Machine-learning estimates, not calculations

monoclinic Ga2O3, Mo_Ga substitutional defect as a nearest neighbour of Cl on the O sublattice
functional: surrogate HSE06
binding energy (positive if they attract) (between neutral defects): 0.02 eV

diamond, F on C's site next to interstitial Be
functional: ML-predicted HSE06
binding energy of the neutral pair: 4.64 eV

θ-Al2O3, complex of the W_Al substitutional defect and O at an interstitial site at nearest-neighbour separation
functional: ML-HSE06
binding energy evaluated at the valence band's top: -0.86 eV

rhombohedral perovskite LaAlO3, interstitial Ni atom and a single Nb atom replacing La side by side
functional: surrogate HSE06
binding energy (positive if they attract) (Fermi level at mid-gap): 0.27 eV